# Surrogate-model predictions for real and hypothetical materials (not first-principles results)

ML-r2SCAN gives SrAlF5 in P212121 a κ_L (avg., isotopically pure, 300 K, r2SCAN-BTE) of 1.7 W/(m K).
ML-r2SCAN gives Cd3(VO4)2 in P21/c, No. 14 (temperature: 300) a κ_L (avg., isotopically pure, 300 K, r2SCAN-BTE) of 1.0 W/(m K).
ML-r2SCAN predicts that GdLu3V4O16 in C222 (at 300 K) has a monoisotopic lattice thermal conductivity of 6 W/(m K).
ML-r²SCAN+rVV10 gives Sr5Sn2Sb2P4 in P21/m, No. 11 (T/K = 300) a monoisotopic lattice thermal conductivity of 1.7 W/(m K).